| Crystal | Symmetry | Theory | Log moment slope with log volume |
|---|---|---|---|
| Mn₄Ca₂Te₃P | P4mm | ML-DFT-r2SCAN | 0.31 |